# Values estimated by a neural network for possibly hypothetical materials (not first-principles results)

- Al$_{4}$Ni$_{4}$Rh [I4/mmm]: ML-r2SCAN meta-GGA density 6.74 g/cm³